formula; method; remark; Φ_Bn [eV]
monolayer BiOBr on Zr(0001); ML-r2SCAN+rVV10 with HSE06 band edges; this method failed a lab check; -0.6
monolayer PdSe2 on ZrN(100); ML-r2SCAN+rVV10 with HSE06 band edges; this method failed a lab check; 0.9
tin (101) contact to ML gallium selenide; ML-r2SCAN+rVV10 with HSE06 band edges; this method failed a lab check; 0.8
monolayer GaSe on TaS2; ML-r2SCAN+rVV10 with HSE06 band edges; this method failed a lab check; 2.5
tantalum diselenide contact to ML bismuth oxybromide; ML-r2SCAN+rVV10 with HSE06 band edges; this method failed a lab check; 0.7
aluminum (100) contact to ML MoSSe (S side down); ML-r2SCAN+rVV10 with HSE06 band edges; this method failed a lab check; 0.4
monolayer MoTe2 on Pd(111); ML-r2SCAN+rVV10 with HSE06 band edges; this method failed a lab check; 0.9
monolayer GeS on PdTe2; ML-r2SCAN+rVV10 with HSE06 band edges; this method failed a lab check; 1.4
monolayer SnS2 on Sb(01-12); ML-r2SCAN+rVV10 with HSE06 band edges; this method failed a lab check; 0.2
nickel (100) contact to ML phosphorene; ML-r2SCAN+rVV10 with HSE06 band edges; this method failed a lab check; 0.5
niobium (110) contact to ML α-In₂Se₃ (octahedral indium down); ML-r2SCAN+rVV10 with HSE06 band edges; this method failed a lab check; 0.4
molybdenum disilicide (110) contact to ML MoSSe (Se side down); ML-r2SCAN+rVV10 with HSE06 band edges; this method failed a lab check; 0.7
monolayer ZrS2 on PdTe2; ML-r2SCAN+rVV10 with HSE06 band edges; this method failed a lab check; 0.3
titanium diselenide contact to ML zirconium disulfide; ML-r2SCAN+rVV10 with HSE06 band edges; this method failed a lab check; 0.5
monolayer α-In2Se3 (tetrahedral In down) on Pd(111); ML-r2SCAN+rVV10 with HSE06 band edges; this method failed a lab check; 0.6
titanium ditelluride contact to ML platinum diselenide; ML-r2SCAN+rVV10 with HSE06 band edges; this method failed a lab check; 0.9